Estimated by a model fitted to DFT

P63/mmc Cd(0001) on Fm-3m Fe3Si(111) / ML-predicted r²SCAN+rVV10 / work of separation 2.07 J/m2
Ni(001) on a MoO₂(1̄01) substrate / ML-predicted r²SCAN+rVV10 (remark: this method has passed no lab check, and failed one on pairs that react) / work of separation 2.15 J/m2
SiC(110) [F4̄3m]/α-CaF₂(110) interface / ML-predicted r²SCAN+rVV10 / work of separation 1.28 J/m2
Cd(0001) on a LiF(001) substrate / ML-predicted r²SCAN+rVV10 (remark: this method failed a lab check: a work of adhesion's change between two substrates) / work of separation 0.28 J/m2
CsCl-type YbPd(110)/tetragonal NbAs(001) interface / ML-predicted r²SCAN+rVV10 / work of separation 2.83 J/m2
I4/m Hf5Te4(110) on Im-3m Mo(110) / ML-predicted r²SCAN+rVV10 / work of separation 2.54 J/m2
face-centered cubic Pt(100)/orthorhombic perovskite SrNbO₃(100) interface / ML-predicted r²SCAN+rVV10 / work of separation 3.82 J/m2
L12 VRh₃(110)/orthorhombic Pd₂B(010) interface / ML-predicted r²SCAN+rVV10 / work of separation 4.09 J/m2